# Properties predicted by machine learning for materials that may not exist (not first-principles results)

Task: estimate the ML-r²SCAN+rVV10 result for glassy Ta11.9Hf8.2Al5.6Nb5.6O68.7 (remark: a learned potential made the glass).
Answer: average bond length 1.982 Å

Q: What does ML-r²SCAN+rVV10 give for glassy Ga35.3Zr3.9O60.8 (remark: a learned potential made the glass)?
A: The average bond length is 1.923 Å.

Q: What does ML-r²SCAN+rVV10 give for glassy copper-selenium-sulfur (18 at.% Cu, 40 at.% Se and 42 at.% S) (remark: a learned potential made the glass)?
A: The average bond length is 2.310 Å.

Q: What does ML-r²SCAN+rVV10 give for amorphous Si71La22Mg4K3 oxide (remark: a learned potential made the glass)?
A: The average bond length is 1.985 Å.

Q: What does ML-r²SCAN+rVV10 give for glassy titanium-hydrogen (71 at.% Ti and 29 at.% H, ρ = 1.821 g/cm³) (remark: a learned potential made the glass)?
A: The average bond length is 2.469 Å.

Task: estimate the ML-r²SCAN+rVV10 result for amorphous Si46Li29Zr25 oxide (remark: a learned potential made the glass).
Answer: average bond length 1.885 Å

Task: estimate the ML-r²SCAN+rVV10 result for glassy Al28.4Si4.8W3.7O63.2 (remark: a learned potential made the glass).
Answer: average bond length 1.794 Å

Q: What does ML-r²SCAN+rVV10 give for amorphous La36Bi28W25Ni11 oxide (remark: a learned potential made the glass)?
A: The average bond length is 2.263 Å.

Task: estimate the ML-r²SCAN+rVV10 result for glassy Al24.8Si9.1Hf7.4O35.8N22.9 (remark: a learned potential made the glass).
Answer: average bond length 1.884 Å

Task: estimate the ML-r²SCAN+rVV10 result for glassy Hf12.5Nb11.8Al8.5O67.2 (remark: a learned potential made the glass).
Answer: average bond length 1.998 Å

Q: What does ML-r²SCAN+rVV10 give for glassy Ti12.2Ta11.2Ga9.6O66.9 (remark: a learned potential made the glass)?
A: The average bond length is 1.931 Å.

Q: What does ML-r²SCAN+rVV10 give for glassy gallium-silicon-selenium (22 at.% Ga, 23 at.% Si and 55 at.% Se) (remark: a learned potential made the glass)?
A: The average bond length is 2.393 Å.